crystal & symmetry & case & method & remark & formation energy with Fermi level in mid gap [eV] \\
\hline
WMgCa$_{2}$O$_{6}$ & I4/m & F on the O site (FO), defect formation energy minimized over growth conditions & ML-r2SCAN with HSE06 band edges & further charges may be stable & -0.6 \\
ordered ZnSe$_{0.5}$S$_{0.5}$ & R3m & As on the S site (AsS), defect formation energy minimized over growth conditions & ML-r2SCAN with HSE06 band edges & further charges may be stable & 0.4 \\